orthorhombic CH4Cu(HSeO3)2I (space group P212121) by ML-r²SCAN+U -> largest local moment 0.7 μB
monoclinic ScTaO4 (scandium tantalate) (space group P2/c), Zr_Sc, in the growth regime where the defect forms most readily by ML-r²SCAN with HSE06 band edges (remark: further charges may be stable) -> formation energy E_f of the defect with charge 0 for a Fermi level at the top of the valence band 0.7 eV
CdHgBr4 (space group R-3m) by ML-r²SCAN0 -> predicted smallest direct band-gap energy E_g,dir 4.1 eV
tetragonal W3U5C8 (space group P4/mbm) by ML-r2SCAN meta-GGA -> magnetization 0.00 T
triclinic V2Si4Te11 (space group P-1) by ML-HSE06 hybrid DFT -> largest local moment 2.1 μB
tetragonal ZnAg2O4 (space group I41/a) by ML-r2SCAN meta-GGA -> volume per atom 12 Å³ per atom
orthorhombic PdSnSi (space group Pmmn) by ML-r2SCAN meta-GGA -> ε″(633 nm) 23
P63/mmc MoTe2(0001) on I-4 ZnGa2S4(100) by ML-r²SCAN+rVV10 with HSE06 band edges -> conduction band discontinuity ΔE_c (positive if higher in MoTe2) 0.3 eV